Surrogate-model predictions

We ran ML-estimated r²SCAN+rVV10 on LaMg₃ (111) deposited on BaO₂ (001) (remark: this method failed a lab check: work of separation) and found that its work of separation is 3.69 J/m².
We ran ML-estimated r²SCAN+rVV10 on Pm-3m ZrRh3(111) on Pnma IrSi(010) and found that its work of separation is 4.3 J/m².
When As₂S₃ (010) deposited on GeSb₂Te₄ (0001) is calculated with ML-estimated r²SCAN+rVV10, the work of separation is 0.25 J/m².
When Mo₃Ge (111) deposited on Fe (110) is calculated with ML-estimated r²SCAN+rVV10, the work of separation is 4.48 J/m².